In place of calculations or measurements, all entries below give a machine-learned model's estimate of what the named method would yield. Some random noise has been added.

Surrogate DFT-HSE06 E_bind for neutral pair from neutral constituents (energy released on pairing) for the complex formed by a substitutional Li atom and a substitutional Ni atom in diamond cubic elemental silicon: 1.5 eV.
The surrogate DFT-HSE06 functional places the defect binding energy (pair and separate parts all uncharged, positive means bound) for the 1NN complex of an added molybdenum atom on top of the layer with an adsorbed ruthenium atom in MoS2 monolayer at about 2.62 eV.
The surrogate DFT-HSE06 prediction for the total association energy (energy released when the vacancy and all dopants come together, all species neutral) of the vacancy-dopant cluster PAl3V in α-Ge is 2.6 eV.
The segregation energy (best interface site versus semiconductor bulk, negative values favour pile-up) that surrogate DFT-r2SCAN assigns to tin occupying one Ge site located at the Ge(110)/Mo boundary (remark: an idealized interface) is -0.61 eV.
Surrogate DFT-HSE06 predicts the binding energy (positive if they attract) (between neutral defects) for Pt on Ge's site next to interstitial vanadium in zinc-blende SiGe (F-43m, an ordered alloy) to be 2.10 eV.
For the TaGe2/Si(110) interface with tellurium substituting for Si (remark: an idealized interface), the interfacial segregation energy expected from surrogate DFT-r2SCAN is about -2.2 eV.
Surrogate r²SCAN+rVV10 work of adhesion (energy per area to part the interface into relaxed surfaces, leaving the impurity where the energy is lower) for the Al(111)/B-terminated TaB2(0001) (aluminium diboride type) interface after the addition of 6.9e14 atoms/cm² of hydrogen (remark: this method has passed no lab check, and failed one on pairs that react): 1.3 J m⁻².
At the surrogate DFT-HSE06 level, the complex binding energy for neutral defects (positive means attraction) for the complex formed by a tungsten dopant on a silicon site and a tin dopant on a silicon site in zincblende GeSi (ordered alloy phase) is about 0.1 eV.
The pair binding energy (energy released on pairing) for neutral pair from neutral constituents for a Zr dopant on a B site next to an As dopant on a N site (ZrB–AsN) in hexagonal BN, according to surrogate DFT-HSE06, is 1.2 eV.
Note that the surrogate DFT-r2SCAN relaxed work of separation (impurity left on the energetically preferred surface) for ZnGa2O4(001) (spinel type) covered first with 13.0 atoms of carbon per square nanometre and then with Ir(111) (remark: not checked against measurements) is about 1.0 J m⁻².
When the $\mathrm{Mg_{B}}$-$\mathrm{Ag_{B}}$ associate in h-boron nitride is treated with surrogate DFT-HSE06, the pairing energy for neutral defects (energy released on pairing) is about 1.5 eV.
For the incremental interstitial binding energy of the sodium interstitial bound to a vacancy whose nearest neighbours include one Se in diamond cubic elemental silicon (remark: all defects neutral), surrogate DFT-HSE06 yields 1.9 eV.
Q: What is the surrogate DFT-r2SCAN relaxed work of separation (cost per unit area of detaching the film, with the impurity on the more favourable face) for an overlayer of Sb(0001) on LaGaO3(120) (orthorhombic perovskite type) with 5.4 fluorine atoms per square nanometre at the buried interface (remark: not checked against measurements)? A: about 1.1 J m⁻².
Here the interstitial detachment energy (cost of moving the added interstitial far from the cluster, all species neutral) for the Li_i defect trapped by a vacant site bordered by two Te in substitutional positions in Si is given by surrogate DFT-HSE06 as 1.22 eV.
For AgMg(110) deposited over carbon at 6.4 atoms per nm² on MoB2(10-14) (rhombohedral MoB2 type) (remark: this method has passed no lab check, and failed one on pairs that react), the work of separation after relaxation expected from surrogate r²SCAN+rVV10 is 2.7 J m⁻².
Entry for a film of Ni(001) on MgGa2O4(001) (spinel type) with chlorine at 4.3 atoms per nm² at the interface (remark: this method failed a lab check: a work of adhesion's change between two substrates): surrogate r²SCAN+rVV10 work of adhesion (energy per area to part the interface into relaxed surfaces, leaving the impurity where the energy is lower) = 0.5 J m⁻².
With surrogate DFT-HSE06, the pair binding strength (energy by which the neutral pair lies below its separate neutral constituents) for an adsorbed molybdenum atom directly beside one fluorine atom adsorbed on the sheet in MoTe2 monolayer is 0.9 eV.
The surrogate r²SCAN+rVV10 number for the impurity-modified work of separation of Ti-terminated TiB2(0001) (aluminium diboride type) covered first with boron impurities at 9.5e14 cm⁻² and then with Bi(0001) (remark: this method has passed no lab check, and failed one on pairs that react) is 1.5 J m⁻².
